Estimates for ideal, clean interfaces

ML-predicted r2SCAN+rVV10 gives trigonal CaCd2As2(0001)/cubic GaN(110) an ideal work of separation of 0.9 J/m^2.
ML-predicted r2SCAN+rVV10 predicts that trigonal MgO2H2(0001)/orthorhombic ZnSb(100) has an ideal work of separation of 0.2 J/m^2.
ML-predicted r2SCAN+rVV10 gives cubic Pd3Sn(100)/B2 ErMg(110) an ideal work of separation of 3.9 J/m^2.
ML-predicted r2SCAN+rVV10 predicts that cubic ScPt(110)/tetragonal SrWO4(001) (remark: this method failed a lab check: work of separation) has an ideal work of separation of 1.2 J/m^2.
ML-predicted r2SCAN+rVV10 gives α-Al(100)/PbFCl-type BaHBr(001) (remark: this method failed a lab check: work of separation) an ideal work of separation of 0.3 J/m^2.
ML-predicted r2SCAN+rVV10 gives R32 Ni3Se2(01-12) on Fm-3m Cu(110) an ideal work of separation of 1.4 J/m^2.
ML-predicted r2SCAN+rVV10 predicts that Cmcm V2B3(010) on R3m CsGeI3(11-20) (remark: this method failed a lab check: work of separation) has an ideal work of separation of 2 J/m^2.
ML-predicted r2SCAN+rVV10 gives Pbcn Mo2C(111) on P4/mmm NbRu(101) an ideal work of separation of 4.6 J/m^2.